Within ML-r2SCAN+rVV10, a FeSe₂(010) (Pnnm)/GeTe(112̄0) (R3m) stack (remark: this method failed a lab check) is found to have a work of separation of 0.79 J/m².
R-3c RhF3(0001) on R-3m RbLuS2(10-14) was studied in ML-r2SCAN+rVV10 (remark: this method failed a lab check), where its work of separation equals 2.06 J/m².
Within ML-r2SCAN+rVV10, a HfS₂(0001) (P3̄m1)/SrCO₃(001) (Pnma) stack, lattice match 2 (remark: this method failed a lab check) is found to have a work of separation of 0.26 J/m².
a RhSi(100) (P2₁3)/ZrMo₂O₈(001) (C2/c) stack was studied in ML-r2SCAN+rVV10 (remark: this method failed a lab check), where its work of separation equals 1.00 J/m².